Rough figures, taken from calculations and perturbed at random.

In approximate r²SCAN, the E(d = 4.52 Å) − E(nearest pair) for q = +1 (lowest found) associated with the Se_Si-Ga_Si associate in diamond cubic Si (#227) is about 0.80 eV.
Approximate r²SCAN | Nb on Zr's site next to Sc on Zr's site in monoclinic ZrO2 (P21/c) | E(d = 4.56 Å) − E(nearest pair) for q = 0 (lowest found) | about 0.0 eV
The predicted E(d = 5.06 Å) − E(nearest pair) for q = -1 (lowest found) for the V_S-Nb_W associate in 2H-WS₂ (#194), using approximate r²SCAN, is -0.01 eV.
In this work, the E(d = 5.45 Å) − E(nearest pair) for q = +1 (lowest found) for the Te_Si-Ga_Si associate in diamond cubic Si at the approximate r²SCAN level is 0.7 eV.
Q: What is the approximate r²SCAN E(d = 4.57 Å) − E(nearest pair) for q = +2 (lowest found) for the V_O-Ti_Zr associate in monoclinic ZrO₂? A: 0.66 eV.
